Rough figures, taken from calculations and perturbed at random.

Our approximate r²SCAN+rVV10 with HSE06 band edges estimate of the electron barrier from the lower sheet into the upper for WSi2N4 on MoSeS is about 1.47 eV.
Question: For MoSSe/HfSSe bilayer, what is the electron barrier from the lower sheet into the upper in approximate r²SCAN+rVV10 with HSE06 band edges? Answer: 1.06 eV.
The approximate r²SCAN+rVV10 with HSE06 band edges electron barrier from the lower sheet into the upper for MoSe2 on HfS2 is 1.19 eV.
Estimated electron barrier from the lower sheet into the upper for MoSi2N4 on In2Se3-oct (approximate r²SCAN+rVV10 with HSE06 band edges): 1.3 eV.
What does approximate r²SCAN+rVV10 with HSE06 band edges give for the electron barrier from the lower sheet into the upper of HfNBr/MoS2 bilayer? about 0.28 eV.
Based on approximate r²SCAN+rVV10 with HSE06 band edges, the electron barrier from the lower sheet into the upper for BiITe on MoSe2 is estimated at -0.64 eV.
The value we adopt for the approximate r²SCAN+rVV10 with HSE06 band edges electron barrier from the lower sheet into the upper of BiOCl/PbFI bilayer is -0.3 eV.
The value we adopt for the approximate r²SCAN+rVV10 with HSE06 band edges electron barrier from the lower sheet into the upper of Mo0.75W0.25Te2/MgAl2Se4 bilayer is -0.5 eV.
Approximate r²SCAN+rVV10 with HSE06 band edges puts the electron barrier from the lower sheet into the upper for antimonene/ZnPS3 bilayer at about 0.11 eV.
